Wherever a method is named below, the value is a machine-learned estimate of what it would give, not a calculation or measurement. Some random noise has been added.

The value we adopt for the surrogate r2SCAN energy of segregation (dopant at the optimal interface site minus dopant in the semiconductor) of the Au_i defect in the interfacial region of YSi/Ge(110) (remark: an idealized interface) is -2.20 eV.
If surrogate r2SCAN is used for interstitial C located at the Si(001)/V2B3 boundary (remark: an idealized interface), the resulting interfacial dopant segregation energy is -2.8 eV.
The predicted interfacial segregation energy for one Mo atom in an interstitial position at the buried interface of RhGa-covered Si(001) (remark: an idealized interface), using surrogate r2SCAN, is -2.1 eV.
Surrogate r2SCAN puts the dopant segregation energy (positive if the dopant prefers the semiconductor interior to every interface site) for interstitial Cu at the interface of Si(110) with an overlayer of Yb (remark: an idealized interface) at about -2.0 eV.
What does surrogate r2SCAN give for the dopant segregation energy (positive if the dopant prefers the semiconductor interior to every interface site) of an extra Pd atom between lattice sites in the interfacial region of Mo3Ga (relaxed from COD 4003990)/Si(001) (remark: an idealized interface)? -1.9 eV.
Checked the surrogate r2SCAN energy of segregation (dopant at the optimal interface site minus dopant in the semiconductor) for a single Hf interstitial at the interface that Si(111) forms with YS (remark: an idealized interface) and got -2.18 eV.
In the case of the Nb interstitial at the junction of CoSi2 and Si(111) (remark: an idealized interface), the dopant segregation energy (best interface site relative to the semiconductor interior, negative if the interface is preferred) from surrogate r2SCAN is -1.87 eV.
Based on surrogate r2SCAN, the energy of segregation (dopant at the optimal interface site minus dopant in the semiconductor) for Mo at an interstitial site at the interface that SiGe(001) forms with Gd (remark: an idealized interface) is estimated at -4.62 eV.
For the Sc interstitial at the interface of Si(001) with an overlayer of Li (bcc) (remark: an idealized interface), the segregation energy (final minus initial energy as the dopant leaves the semiconductor interior for the best interface site) expected from surrogate r2SCAN is about -0.73 eV.
In this work, the segregation energy (energy change on moving the dopant from inside the semiconductor to its most stable interface site) for Be occupying one Si site at the HfGa3/Si(110) interface (remark: an idealized interface) at the surrogate r2SCAN level is about -1.54 eV.
What does surrogate r2SCAN give for the dopant segregation energy of the Se_Si substitutional defect at the plane of contact between TaSi2 (CrSi2 type) and SiGe(110) (remark: an idealized interface)? about -2.06 eV.
Density functional theory with surrogate r2SCAN puts the interface segregation energy for S occupying one Ge site where Er3Si5 meets Ge(001) (remark: an idealized interface) at -4.2 eV.
The solute segregation energy (energy with the dopant at its preferred interface site less that with it in the semiconductor) that surrogate r2SCAN assigns to the Pd interstitial at the interface between ScPd (relaxed from COD 1523179) and Ge(001) (remark: an idealized interface) is -2.09 eV.
Surrogate r2SCAN predicts the dopant segregation energy (positive if the dopant prefers the semiconductor interior to every interface site) for Cu at an interstitial site at the buried interface of IrO2-covered Si(111) (remark: an idealized interface) to be -1.3 eV.
